{"formula": "TaY3O7", "sg": "Pna21", "xc": "ML-r2SCAN", "double refraction": 0.037}
{"formula": "RuAl(100)/MgF2(101) stack, coincidence cell 2", "xc": "ML-r2SCAN+rVV10", "interface dipole [eV]": 0.25}
{"formula": "MnY2F8", "sg": "C2/m", "xc": "ML-r2SCAN+U", "dE_g/dP [meV/GPa]": -2}
{"formula": "SnNa5P3", "sg": "P21/c", "xc": "ML-r2SCAN + SOC", "spin-splitting coefficient α_VB [eV Å]": 0.0000}
{"formula": "In3AlPd4La2", "sg": "P-4m2", "xc": "ML-r2SCAN", "maximum ρλ over the transport axes [×10⁻¹⁶ Ω m²]": 27.0}
{"formula": "MoSe3", "sg": "P21/m", "case": "at 300 K", "xc": "ML-r2SCAN+rVV10", "phonon thermal diffusivity [mm²/s]": 2.78}
{"formula": "GaScAg2Te4", "sg": "I-4", "xc": "ML-r2SCAN+rVV10", "highest LO phonon frequency at Γ [cm-1]": 256}
{"formula": "MnGe2Cd", "sg": "Fm-3m", "xc": "ML-r2SCAN", "density of states at the Fermi level [per eV per atom]": 0.380}
{"formula": "HfTiOs2Ir2Al2", "sg": "P-4m2", "xc": "ML-r2SCAN", "universal anisotropy index (5G_V/G_R + K_V/K_R − 6)": 0.0170}
{"formula": "SnPd2La2", "sg": "C2/c", "xc": "ML-r2SCAN", "formation enthalpy with spin-orbit coupling [eV atom⁻¹]": -0.95}
{"formula": "CuAl2O4", "sg": "Fd-3m", "xc": "ML-r2SCAN", "estimated logarithmic volume derivative of the minimum direct bandgap [eV]": 0.31}
{"formula": "VCoBeGa", "sg": "I-4m2", "xc": "ML-r2SCAN", "magnetic polarization J [T]": 0.010}